amorphous Fe39Zr24Ti23La14 oxide by ML-r2SCAN+rVV10 (remark: a learned potential made the glass) → density (d) 5.20 g/cm^3
amorphous Ge91Al9 oxide by ML-r2SCAN+rVV10 (remark: a learned potential made the glass) → density (d) 3.57 g/cm^3